Machine-learning estimates, not calculations

| formula | space group | system | method | remark | result |
|---|---|---|---|---|---|
| HfO2 | Pca21 | Fe on Hf's site next to Zr on Hf's site | surrogate HSE | shallow levels aren't counted | (-1/-2) thermodynamic transition level above the valence band edge 3.38 eV |
| monoclinic ZrO2 | P21/c | Ba on Zr's site next to Nb on Zr's site | surrogate HSE | shallow levels aren't counted | (-2/-3) thermodynamic transition level above the valence band edge 4.86 eV |
| h-BN | - | native nitrogen interstitial adjacent to a silicon substitutional on boron | ML-HSE | shallow levels aren't counted | (+1/0) thermodynamic transition level above the valence band edge 0.76 eV |
| MgO | Fm-3m, cubic | phosphorus substitutional on oxygen adjacent to a nitrogen substitutional on oxygen | estimated HSE | shallow levels aren't counted | (+1/0) thermodynamic transition level above the valence band edge 2.42 eV |
| c-In2O3 | - | zirconium substitutional on indium adjacent to a phosphorus substitutional on oxygen | ML-HSE | shallow levels aren't counted | (+2/0) thermodynamic transition level above the valence band edge 1.76 eV |
| anatase (TiO2) | - | silicon substitutional on titanium adjacent to a magnesium substitutional on titanium | ML-predicted HSE | shallow levels aren't counted | (0/-2) thermodynamic transition level above the valence band edge 1.32 eV |
| ordered Hf0.5Zr0.5O2 | Pc, monoclinic | lanthanum substitutional on zirconium adjacent to a beryllium substitutional on hafnium, alloy in an ordered configuration | estimated HSE | shallow levels aren't counted | (0/-1) thermodynamic transition level above the valence band edge 1.06 eV |
| diamond (C) | - | chlorine in an interstitial position adjacent to niobium on a lattice site | ML-predicted HSE | shallow levels aren't counted | (-1/-2) thermodynamic transition level above the valence band edge 5.25 eV |
| 3C-SiC | F-43m, cubic | vanadium in an interstitial position adjacent to hydrogen in an interstitial position | ML-estimated HSE | shallow levels aren't counted | (+2/+1) thermodynamic transition level above the valence band edge 1.16 eV |
| α-quartz SiO2 | - | copper in an interstitial position adjacent to a vacant silicon site | ML-predicted HSE | shallow levels aren't counted | (-2/-3) thermodynamic transition level above the valence band edge 5.64 eV |
| β-Si3N4 | - | carbon in an interstitial position adjacent to an aluminum substitutional on silicon | ML-HSE | shallow levels aren't counted | (0/-1) thermodynamic transition level above the valence band edge 2.88 eV |
| alpha-Al2O3 | R-3c | Hf on Al's site next to interstitial Fe | ML-HSE | shallow levels aren't counted | (+1/0) thermodynamic transition level above the valence band edge 6.46 eV |
| wurtzite GaN | P63mc | Y on Ga's site next to interstitial F | ML-estimated HSE | shallow levels aren't counted | (0/-1) thermodynamic transition level above the valence band edge 0.63 eV |
| hexagonal La2O3 | P-3m1 | C on O's site next to Sb on La's site | ML-HSE | shallow levels aren't counted | (-1/-2) thermodynamic transition level above the valence band edge 3.7 eV |
| InGaZnO4 | P2/m, monoclinic | tin substitutional on gallium adjacent to a sodium substitutional on zinc, alloy in an ordered configuration | estimated HSE | shallow levels aren't counted | (+1/0) thermodynamic transition level above the valence band edge 0.1 eV |
| ZB InP | - | vanadium in an interstitial position adjacent to a selenium substitutional on phosphorus | ML-estimated HSE | shallow levels aren't counted | (+2/+1) thermodynamic transition level above the valence band edge 0.9 eV |